At the ML-r²SCAN level, Zr dissolved in Ta at 500 K shows a free energy change per solute atom on segregation from the bulk to grain boundaries of -0.54 eV. At the ML-r²SCAN level, In dissolved in Ti at 800 K shows a free energy change per solute atom on segregation from the bulk to grain boundaries of -0.23 eV. At the ML-r²SCAN level, Hf dissolved in Cu at 400 K shows a free energy change per solute atom on segregation from the bulk to grain boundaries of -0.88 eV. According to ML-r²SCAN, Pd dissolved in Al at 500 K has a free energy change per solute atom on segregation from the bulk to grain boundaries of -0.38 eV. At the ML-r²SCAN level, Mn in Pt at 500 K shows a free energy change per solute atom on segregation from the bulk to grain boundaries of 0.09 eV. At the ML-r²SCAN level, As in Co at 700 K shows a free energy change per solute atom on segregation from the bulk to grain boundaries of -0.57 eV. At the ML-r²SCAN level, Zr dissolved in Pt at 750 K shows a free energy change per solute atom on segregation from the bulk to grain boundaries of -0.16 eV. According to ML-r²SCAN, F in Ag at 550 K has a free energy change per solute atom on segregation from the bulk to grain boundaries of -0.62 eV. At the ML-r²SCAN level, Ba dissolved in Ti at 800 K shows a free energy change per solute atom on segregation from the bulk to grain boundaries of -0.59 eV. At the ML-r²SCAN level, Sr dissolved in Cu at 450 K shows a free energy change per solute atom on segregation from the bulk to grain boundaries of -1.99 eV. According to ML-r²SCAN, C dissolved in Al at 500 K has a free energy change per solute atom on segregation from the bulk to grain boundaries of -0.49 eV. According to ML-r²SCAN, As dissolved in Ta at 600 K has a free energy change per solute atom on segregation from the bulk to grain boundaries of -1.44 eV. At the ML-r²SCAN level, Bi dissolved in Cu at 400 K shows a free energy change per solute atom on segregation from the bulk to grain boundaries of -1.05 eV. At the ML-r²SCAN level, Sn in Au at 400 K shows a free energy change per solute atom on segregation from the bulk to grain boundaries of -0.36 eV. At the ML-r²SCAN level, Sn in Co at 750 K shows a free energy change per solute atom on segregation from the bulk to grain boundaries of -0.64 eV. According to ML-r²SCAN, I in Ni at 550 K has a free energy change per solute atom on segregation from the bulk to grain boundaries of -1.33 eV. According to ML-r²SCAN, Mn dissolved in Ni at 400 K has a free energy change per solute atom on segregation from the bulk to grain boundaries of -0.23 eV. According to ML-r²SCAN, Ru dissolved in Ni at 900 K has a free energy change per solute atom on segregation from the bulk to grain boundaries of -0.23 eV. According to ML-r²SCAN, Al dissolved in W at 600 K has a free energy change per solute atom on segregation from the bulk to grain boundaries of -0.56 eV. According to ML-r²SCAN, I dissolved in Co at 600 K has a free energy change per solute atom on segregation from the bulk to grain boundaries of -1.27 eV. According to ML-r²SCAN, Li in Pd at 450 K has a free energy change per solute atom on segregation from the bulk to grain boundaries of -0.03 eV. At the ML-r²SCAN level, I in Ni at 650 K shows a free energy change per solute atom on segregation from the bulk to grain boundaries of -1.32 eV. According to ML-r²SCAN, Li dissolved in Rh at 550 K has a free energy change per solute atom on segregation from the bulk to grain boundaries of -0.28 eV. At the ML-r²SCAN level, S in Pd at 450 K shows a free energy change per solute atom on segregation from the bulk to grain boundaries of -1.14 eV.